Machine-learning estimates for materials that may not exist.

| Formula | Symmetry | Method | Shear modulus [GPa] |
|---|---|---|---|
| triclinic Ca1 Cd1 Hf4 O12 Sr2 | P-1 | ML-r²SCAN | 87 |
| hexagonal As1 Li1 Se1 Sr2 | P6$_3$/mmc | ML-r2SCAN+rVV10 | 32.7 |
| Nb2TiPt3 | Immm | ML-r2SCAN+rVV10 | 109 |
| orthorhombic Co1 Cu5 H6 Ni5 Zn1 | Pmmm | ML-r²SCAN | 69 |
| trigonal Hg3 Mo1 N2 Nb3 Pd1 | P-3m1 | ML-r²SCAN | 54 |
| tetragonal Mn5 Si3 | I4/mcm | ML-GGA-PBEsol | 122 |
| Co4Hf | P21/m | ML-r²SCAN | 68 |
| monoclinic Ni5 Ru1 Te4 | Pm | ML-r²SCAN | 36.0 |
| orthorhombic Ba2 Sc2 Se5 | Pnma | ML-r²SCAN | 23.9 |
| trigonal As1 Ca1 In1 Mg1 Si1 | P3m1 | ML-r²SCAN | 37.5 |
| hexagonal As1 C2 Nb4 Zn1 | P-6m2 | ML-r2SCAN+rVV10 | 113 |
| orthorhombic Ca4 O5 V1 | Cmmm | ML-r2SCAN+U | 87 |